crystal; space group; system; theory; remark; result
non-crystalline gallium-arsenic-antimony-tellurium (17 at.% Ga, 47 at.% As, 16 at.% Sb and 20 at.% Te); -; -; ML-HSE06 hybrid DFT; a learned potential made the glass; predicted Eg excluding tail states 1.46 eV
Pt2SnS6; No. 12; Ge atom occupying a Sn lattice site (GeSn); ML-r2SCAN+rVV10 with HSE06 band edges; further charges may be stable; (+1/0) level relative to the valence band maximum 0.01 eV
Ti4Be5Fe5Sn6N20; No. 41; antisite Be on the Sn sublattice (BeSn); ML-HSE06 hybrid DFT; further charges may be stable; acceptor ionization energy (0/−1) 0.18 eV
SrCa2Mg3In5Ag3 (10-11); No. 166; -; ML-r2SCAN meta-GGA; -; γ_surf 0.75 J/m2
LaOs2 on ZnO(10-10); -; -; ML-r2SCAN meta-GGA; -; specific interfacial energy -3.03 J/m2
Ge with an a-B0.9Ca0.1O1.45 overlayer; -; -; ML-r2SCAN with hybrid band edges; "a learned potential made the glass; this method failed a lab check"; conduction band offset ΔEc (positive if lower in the semiconductor) 4.57 eV
SrAs2; No. 15; O atom occupying an As lattice site (OAs); ML-r2SCAN with HSE06 band edges; further charges may be stable; acceptor ionization energy (0/−1) 0.29 eV
1L BiOCl in contact with Ir(111); -; -; ML-r2SCAN+rVV10 with HSE06 band edges; this method failed a lab check; n-type Schottky barrier 0.27 eV